- Ba2ScSbO6 [P4/mnc]: ML-r2SCAN m_e* 0.6 mₑ
- orthorhombic Hg2GeO3 [Ima2, No. 46]: ML-r²SCAN+rVV10 m_e* 0.5 mₑ